Machine-learning estimates, not calculations

We ran ML-HSE06 on the nearest-neighbour configuration of Be at a site normally held by Sn and the Si_Sn substitutional defect in rutile SnO2 (remark: shallow levels aren't counted) and found that its 0/-1 thermodynamic level (from VBM) is 1.32 eV.
We ran ML-HSE06 on the nearest-neighbour configuration of one Na atom in place of a host Mo atom and Mg at a site normally held by Mo in 2H-MoS2 in P63/mmc (remark: shallow levels aren't counted) and found that its -1/-2 level relative to the VBM is 0.84 eV.
We ran ML-estimated HSE06 on the nearest-neighbour pair of the Sc_Ge substitutional defect and a vacant O site in tetragonal GeO2 (remark: shallow levels aren't counted) and found that its transition level above valence band (+1/-1) is 2.98 eV.
We ran ML-estimated HSE06 on Re at a Si site beside an As atom occupying a Si site in α-quartz SiO2 in P3221 (remark: shallow levels aren't counted) and found that its transition level above valence band (-1/-2) is 7.08 eV.
When a nearest-neighbor pair of a Ni_i interstitial and a missing zinc atom in wurtzite ZnO is calculated with surrogate HSE06 (remark: shallow levels aren't counted), the 0/-1 ionization level above the VBM is 1.85 eV.
We ran ML-estimated HSE06 on the Ti_Ga substitutional defect in the first coordination shell of the Nb-on-Ga substitution in wurtzite GaN (remark: shallow levels aren't counted) and found that its energy of the +3/+2 transition above the valence band top is 1.59 eV.
We ran ML-HSE06 on the As_Sc-Zr_Sc pair in bixbyite Sc2O3 (remark: shallow levels aren't counted) and found that its location of ε(-1/-3) above the valence band edge is 5.22 eV.
We ran ML-predicted HSE06 on Nb at a site normally held by Ti in the first coordination shell of one Cr atom in an interstitial position in anatase TiO2 (remark: shallow levels aren't counted) and found that its ε(+2/+1) − E_V is 3.41 eV.
We ran ML-predicted HSE06 on tin substituting for lanthanum beside a Ge_La substitution in hexagonal La2O3 (remark: shallow levels aren't counted) and found that its -4/-6 charge-state transition energy above the VBM is 5.14 eV.
When the Fe_In-S_O pair in bixbyite In2O3 is calculated with estimated HSE06 (remark: shallow levels aren't counted), the ε(+2/+1) − E_V is 1.49 eV.
We ran ML-estimated HSE06 on B on Hf's site next to interstitial Co in polar orthorhombic HfO2 (remark: shallow levels aren't counted) and found that its ε(+1/0) referenced to the valence band edge is 3.17 eV.
We ran ML-predicted HSE06 on the O_i defect as a nearest neighbour of an extra Mn atom between lattice sites in fluorite CaF2 (remark: shallow levels aren't counted) and found that its thermodynamic charge transition level (-2/-3) from the valence band is 9.07 eV.
We ran ML-predicted HSE06 on nitrogen in place of one silicon atom paired with sulfur at a carbon site in 4H-SiC (remark: shallow levels aren't counted) and found that its ε(+3/+2) − E_V is 0.24 eV.
We ran estimated HSE06 on the nearest-neighbour configuration of the Ga_Si substitutional defect and interstitial C in zinc-blende SiGe in F-43m (an ordered alloy) (remark: shallow levels aren't counted) and found that its transition level above valence band (+1/0) is 0 eV.
We ran ML-predicted HSE06 on C at a Zr site next to Ta replacing a Zr atom in HfZrO4 in Pc (an ordered alloy) (remark: shallow levels aren't counted) and found that its transition level for +3/+2 relative to the VBM is 0.6 eV.
We ran surrogate HSE06 on the Mn-on-B substitution and Fe at an interstitial site on neighbouring sites in hexagonal BN (remark: shallow levels aren't counted) and found that its energy of the +2/+1 transition above the valence band top is 0.33 eV.